Estimates for ideal, clean interfaces

Calculations on fluorite-type PtIn2(110) with a hexagonal Ti(0001) overlayer with ML-r2SCAN+rVV10 yield a work of separation per unit area of 3.2 J m-2.

With ML-r2SCAN+rVV10, we obtain for Pnma TiB(001) on F-43m ZnTe(110) (remark: this method failed a lab check: work of separation) a work of separation per unit area of 2.1 J m-2.

With ML-r2SCAN+rVV10, we obtain for hexagonal Co(0001) with a hexagonal YGa2(0001) overlayer a work of separation per unit area of 3.2 J m-2.

Calculations on P4/nmm LaCuOSe(101) on Fddd Ag2SO4(001) with ML-r2SCAN+rVV10 yield a work of separation per unit area of 1.2 J m-2.

With ML-r2SCAN+rVV10, we obtain for tetragonal InBi(001) with a bcc W(100) overlayer a work of separation per unit area of 2.8 J m-2.

With ML-r2SCAN+rVV10, we obtain for P6/mmm NbAu2(10-10) on I4/mmm WSi2(001) a work of separation per unit area of 4.4 J m-2.

Calculations on Im-3m Fe(110) on P-62m CaAgP(0001) with ML-r2SCAN+rVV10 (remark: this method failed a lab check: work of separation) yield a work of separation per unit area of 1.3 J m-2.

With ML-r2SCAN+rVV10, we obtain for tetragonal Zr2Ni(110) with a C49 ZrSi2(010) overlayer a work of separation per unit area of 4.5 J m-2.

Calculations on Pm-3m RuAl(100) on P-6m2 WC(10-11) with ML-r2SCAN+rVV10 yield a work of separation per unit area of 5.8 J m-2.

With ML-r2SCAN+rVV10, we obtain for kesterite Cu2ZnSnS4(100) with a C15 NdPt2(100) overlayer (remark: this method failed a lab check: work of separation) a work of separation per unit area of 2.5 J m-2.

Calculations on rock-salt KH(100) with a hexagonal Nb3Te4(10-10) overlayer with ML-r2SCAN+rVV10 (remark: this method failed a lab check: work of separation) yield a work of separation per unit area of 0.8 J m-2.

Calculations on CuAu(101) on Si-terminated Mo3Si(110) with ML-r2SCAN+rVV10 (remark: this method has passed no lab check, and failed one on pairs that react) yield an interface separation energy of 2.9 J m-2.

With ML-r2SCAN+rVV10, we obtain for W(110) on Mo2N(101) (remark: this method has passed no lab check, and failed one on pairs that react) an interface separation energy of 4.7 J m-2.

Calculations on Pm-3m CoGa(110) on Pm-3m CuAu3(111) with ML-r2SCAN+rVV10 yield a work of separation per unit area of 2.5 J m-2.

With ML-r2SCAN+rVV10, we obtain for Li(110) on MgB2(10−11) (remark: this method has passed no lab check, and failed one on pairs that react) an interface separation energy of 1.8 J m-2.

Calculations on rhombohedral RhF3(10-14) with a fcc Al(111) overlayer with ML-r2SCAN+rVV10 (remark: this method failed a lab check: work of separation) yield a work of separation per unit area of 3.9 J m-2.

Calculations on tetragonal Zr3Ge(100) with a L12 HfIr3(100) overlayer with ML-r2SCAN+rVV10 yield a work of separation per unit area of 5.4 J m-2.

Calculations on Pnma Ni2Si(001) on Fm-3m ZrB12(100) with ML-r2SCAN+rVV10 yield a work of separation per unit area of 3.5 J m-2.

With ML-r2SCAN+rVV10, we obtain for tetragonal AgLaOS(001) with a cubic CaS(100) overlayer a work of separation per unit area of 1.2 J m-2.

With ML-r2SCAN+rVV10, we obtain for rhombohedral RbErO2(10-14) with a cubic MgPd(111) overlayer (remark: this method failed a lab check: work of separation) a work of separation per unit area of 1 J m-2.

With ML-r2SCAN+rVV10, we obtain for emplectite BiCuS2(001) with a monoclinic Ba2Bi2O5(100) overlayer a work of separation per unit area of 0.6 J m-2.

With ML-r2SCAN+rVV10, we obtain for monoclinic HfTe3(001) with a hexagonal Nb3Se4(10-10) overlayer a work of separation per unit area of 1 J m-2.

With ML-r2SCAN+rVV10, we obtain for rhombohedral InF3(0001) with a hexagonal TiB2(0001) overlayer (remark: this method failed a lab check: work of separation) a work of separation per unit area of 5.1 J m-2.

Calculations on P42/mnm SnO2(101) on P212121 BaSiO3(001) with ML-r2SCAN+rVV10 yield a work of separation per unit area of 1.3 J m-2.

Calculations on orthorhombic Ti6Ge5(110) with a CsCl-type TmTl(111) overlayer with ML-r2SCAN+rVV10 yield a work of separation per unit area of 2.6 J m-2.

With ML-r2SCAN+rVV10, we obtain for orthorhombic Zn2SnO4(100) [spinel (110)] with an orthorhombic LaYO3(100) overlayer a work of separation per unit area of 1.8 J m-2.

With ML-r2SCAN+rVV10, we obtain for cubic GaAs(110) with a tetragonal Ga2AsP(001) [zincblende (100)] overlayer a work of separation per unit area of 0.9 J m-2.

With ML-r2SCAN+rVV10, we obtain for hexagonal BaAgP(10-10) with a L21 Co2FeAl(100) overlayer (remark: this method failed a lab check: work of separation) a work of separation per unit area of 2.3 J m-2.

Calculations on orthorhombic Ag2GeS3(100) with a fluorite-type PtIn2(110) overlayer with ML-r2SCAN+rVV10 (remark: this method failed a lab check: work of separation) yield a work of separation per unit area of 0.8 J m-2.

Calculations on orthorhombic Na2PtO2(001) with a cubic GaN(110) overlayer with ML-r2SCAN+rVV10 yield a work of separation per unit area of 2 J m-2.

Calculations on cubic VH2(111) with an orthorhombic Nb2C(201) overlayer with ML-r2SCAN+rVV10 yield a work of separation per unit area of 3.5 J m-2.

With ML-r2SCAN+rVV10, we obtain for tetragonal LaOF(100) with a monoclinic Ta2Se3(10-1) overlayer (remark: this method failed a lab check: work of separation) a work of separation per unit area of 0.5 J m-2.